At the ML-r2SCAN+rVV10 level, bilayer FeCl3 (remark: this method failed a lab check) shows a work of separation of 0.192 J/m². According to ML-r²SCAN, an orthorhombic ZnScNdO4(121) slab (Imma, no. 74) has a surface energy of 1.02 J/m2. According to ML-r2SCAN with HSE06 band edges, the YB12–ZnO (10-10) interface (remark: this method failed a lab check) has an electron barrier of -0.23 eV. At the ML-HSE level, tetragonal Cs3Sr2Br7 (I4/mmm, no. 139) shows a predicted band gap of 5.45 eV. At the ML-r²SCAN level, a-SiO2/(Ti,Ge)O_x/a-HfO2 (Ti:Ge = 75:25 in the interlayer) (remark: a learned potential made the glass; this method failed a lab check; the HfO2 is largely crystalline) shows a threshold shift of -0.081 V. At the ML-HSE06 with spin–orbit coupling level, a Ge/GaAs0.25P0.75 heterostructure grown on Ge(110) (remark: this method failed a lab check) shows a hole barrier from the first layer into the second of 0.81 eV. At the ML-r²SCAN level, a Re3Tc/amorphous SiO2 gate stack (remark: a learned potential made the glass; this method failed a lab check) shows an effective work function of 4.19 eV. At the ML-r2SCANh level, triclinic Tl2Sr27Be6S35 (P1, no. 1) shows an energy of formation of -2.08 eV/atom. At the ML-r2SCAN+rVV10 with HSE06 band edges level, Mg (0001) [P63/mmc] on an Al2O3 (0001) [R-3c] substrate (remark: this method failed a lab check) shows an electron barrier of 3.81 eV. According to ML-DD-RSH-CAM, interstitial O in ZnCO3 (R-3c) (remark: further charges may be stable) has a transition level above valence band (0/-1) of 4.24 eV. According to ML-r2SCAN+rVV10, Cr2SiO8 (P-3) has a predicted band gap of 2.28 eV. According to ML-r2SCAN+rVV10, single-layer MoS2 on a ZrTe2 electrode has a unrelaxed work of separation of 0.26 J/m².